{"compound": "RbMgBO3", "space_group": "P21/c, monoclinic", "method": "ML-r2SCAN shifted to the HSE06 gap", "refractive index at 589 nm": 1.58}
{"compound": "Y3AlCoS7", "space_group": "P63", "method": "ML-r2SCAN shifted to the HSE06 gap", "refractive index at 589 nm": 2.67}
{"compound": "K2SrTa2P4O13", "space_group": "Cmm2", "method": "ML-r2SCAN shifted to the HSE06 gap", "refractive index at 589 nm": 1.88}
{"compound": "Mn5Cr(AsO4)6", "space_group": "P1, triclinic", "method": "ML-r2SCAN+U shifted to the HSE06 gap", "refractive index at 589 nm": 2.18}
{"compound": "AlCr12Rh7O48", "space_group": "P1, triclinic", "method": "ML-r2SCAN+U shifted to the HSE06 gap", "refractive index at 589 nm": 2.96}
{"compound": "MgBe4Si8Hg3As16", "space_group": "P21, monoclinic", "method": "ML-r2SCAN shifted to the HSE06 gap", "refractive index at 589 nm": 3.89}
{"compound": "LaMoO4", "space_group": "I41/a, tetragonal", "method": "ML-r2SCAN+U shifted to the HSE06 gap", "refractive index at 589 nm": 2.27}
{"compound": "BiY15O24", "space_group": "C2, monoclinic", "method": "ML-r2SCAN shifted to the HSE06 gap", "refractive index at 589 nm": 2.00}
{"compound": "Aurivillius-phase BaBi2Nb2O9", "method": "ML-r2SCAN shifted to the HSE06 gap", "refractive index at 589 nm": 2.42}
{"compound": "K4Cd3F10", "space_group": "I4/mmm", "method": "ML-r2SCAN shifted to the HSE06 gap", "refractive index at 589 nm": 1.45}
{"compound": "Hf3Al2Au2O12", "space_group": "C2/m, monoclinic", "method": "ML-r2SCAN shifted to the HSE06 gap", "refractive index at 589 nm": 2.18}
{"compound": "CsSrVSe4", "space_group": "P21", "method": "ML-r2SCAN+rVV10 shifted to the HSE06 gap", "refractive index at 589 nm": 2.94}
{"compound": "La2NiOsO8", "space_group": "P-1, triclinic", "method": "ML-r2SCAN+U shifted to the HSE06 gap", "refractive index at 589 nm": 3.00}
{"compound": "Na3Sr2UN6", "space_group": "F-43m, cubic", "method": "ML-r2SCAN+rVV10 shifted to the HSE06 gap", "refractive index at 589 nm": 2.54}
{"compound": "Li2ZrS3", "space_group": "C2/m", "method": "ML-r2SCAN shifted to the HSE06 gap", "refractive index at 589 nm": 2.81}
{"compound": "RbSr5V3O13", "space_group": "P-1", "method": "ML-r2SCAN+U", "refractive index at 589 nm": 2.02}